{"formula": "junction between β-(AlxGa1−x)2O3 (x = 0.75) and β-(AlxGa1−x)2O3 (x = 0.375) grown on β-Ga2O3(010)", "xc": "an ML model of a dielectric-dependent hybrid with spin–orbit coupling", "remark": "this method failed a lab check", "Ec(β-Al0.75Ga1.25O3) - Ec(β-Al1.5Ga0.5O3) [eV]": -0.7}
{"formula": "junction between β-(InxGa1−x)2O3 (x = 0.125) and β-AlGaO3 grown on β-Al0.75Ga1.25O3(010)", "xc": "an ML model of a dielectric-dependent hybrid with spin–orbit coupling", "remark": "this method failed a lab check", "Ec(β-AlGaO3) - Ec(β-In0.25Ga1.75O3) [eV]": 1.4}
{"formula": "β-Al0.75In0.5Ga0.75O3/β-Al0.75In0.25GaO3 on β-Al0.5In0.5GaO3(010)", "xc": "an ML model of a dielectric-dependent hybrid with spin–orbit coupling", "remark": "this method failed a lab check", "Ec(β-Al0.75In0.25GaO3) - Ec(β-Al0.75In0.5Ga0.75O3) [eV]": 0.5}
{"formula": "junction between β-AlxIn1−xGaO3 (x = 0.5) and β-(AlxGa1−x)2O3 (x = 0.625) grown on β-Ga2O3(001)", "xc": "an ML model of a dielectric-dependent hybrid with spin–orbit coupling", "remark": "this method failed a lab check", "Ec(β-Al1.25Ga0.75O3) - Ec(β-Al0.5In0.5GaO3) [eV]": 1.1}
{"formula": "junction between β-(AlxGa1−x)2O3 (x = 0.625) and β-Al0.25In0.5Ga1.25O3 grown on β-Al0.75In0.25GaO3(001)", "xc": "an ML model of a dielectric-dependent hybrid with spin–orbit coupling", "remark": "this method failed a lab check", "Ec(β-Al0.25In0.5Ga1.25O3) - Ec(β-Al1.25Ga0.75O3) [eV]": -1.3}
{"formula": "junction between β-Al1.25In0.25Ga0.5O3 and β-(AlxGa1−x)2O3 (x = 0.75) grown on β-AlIn0.25Ga0.75O3(001)", "xc": "an ML model of a dielectric-dependent hybrid with spin–orbit coupling", "remark": "this method failed a lab check", "Ec(β-Al1.5Ga0.5O3) - Ec(β-Al1.25In0.25Ga0.5O3) [eV]": 0.6}
{"formula": "junction between SrZrO3 and BaxPb1−xHfO3 (x = 0.5) grown on BiScO3(001)", "xc": "an ML model of a dielectric-dependent hybrid with spin–orbit coupling", "remark": "this method failed a lab check", "Ec(Ba0.5Pb0.5HfO3) - Ec(SrZrO3) [eV]": -0.9}
{"formula": "junction between SrZrO3 and SrSnO3 grown on KTaO3(001)", "xc": "an ML model of a dielectric-dependent hybrid with spin–orbit coupling", "remark": "this method failed a lab check", "Ec(SrSnO3) - Ec(SrZrO3) [eV]": -1.6}
{"formula": "junction between KNbO3 and Ba0.5Sr0.5Zr0.75Sn0.25O3 grown on LaScO3(001)", "xc": "an ML model of a dielectric-dependent hybrid with spin–orbit coupling", "remark": "this method failed a lab check", "Ec(Ba0.5Sr0.5Zr0.75Sn0.25O3) - Ec(KNbO3) [eV]": 2.7}
{"formula": "Ba0.5Pb0.5Ti0.75Ge0.25O3/AgNbO3 on SrTiO3(001)", "xc": "an ML model of a dielectric-dependent hybrid with spin–orbit coupling", "remark": "this method failed a lab check", "Ec(AgNbO3) - Ec(Ba0.5Pb0.5Ti0.75Ge0.25O3) [eV]": -0.5}
{"formula": "β-AlGaO3/β-Al0.75In0.5Ga0.75O3 on β-Al0.75In0.5Ga0.75O3(−201)", "xc": "an ML model of a dielectric-dependent hybrid with spin–orbit coupling", "remark": "this method failed a lab check", "Ec(β-Al0.75In0.5Ga0.75O3) - Ec(β-AlGaO3) [eV]": -0.5}
{"formula": "junction between β-Al1.5In0.25Ga0.25O3 and β-AlInxGa1−xO3 (x = 0.25) grown on β-Al0.25Ga1.75O3(−201)", "xc": "an ML model of a dielectric-dependent hybrid with spin–orbit coupling", "remark": "this method failed a lab check", "Ec(β-AlIn0.25Ga0.75O3) - Ec(β-Al1.5In0.25Ga0.25O3) [eV]": -0.4}
{"formula": "junction between BaxSr1−xHfO3 (x = 0.5) and LaYO3 grown on Y0.5Bi0.5Sc0.25Lu0.75O3(001)", "xc": "an ML model of a dielectric-dependent hybrid with spin–orbit coupling", "remark": "this method failed a lab check", "Ec(LaYO3) - Ec(Ba0.5Sr0.5HfO3) [eV]": 1.3}
{"formula": "junction between NaTaO3 and CaHfO3 grown on NaTaO3(001)", "xc": "an ML model of a dielectric-dependent hybrid with spin–orbit coupling", "remark": "this method failed a lab check", "Ec(CaHfO3) - Ec(NaTaO3) [eV]": 2.3}
{"formula": "junction between β-AlInxGa1−xO3 (x = 0.25) and β-Al1.25In0.25Ga0.5O3 grown on β-AlIn0.25Ga0.75O3(−201)", "xc": "an ML model of a dielectric-dependent hybrid with spin–orbit coupling", "remark": "this method failed a lab check", "Ec(β-Al1.25In0.25Ga0.5O3) - Ec(β-AlIn0.25Ga0.75O3) [eV]": 0.1}
{"formula": "junction between K0.5Ag0.5Ta0.75Nb0.25O3 and KTaO3 grown on BaTiO3(001)", "xc": "an ML model of a dielectric-dependent hybrid with spin–orbit coupling", "remark": "this method failed a lab check", "Ec(KTaO3) - Ec(K0.5Ag0.5Ta0.75Nb0.25O3) [eV]": 0.2}